Ca(100) (Fm-3m)/LuNbO$_{4}$(22-1) (C2/c) contact / ML-r²SCAN+rVV10 with HSE06 band edges (remark: this method failed a lab check) / φ$_{Bn}$ 0.52 eV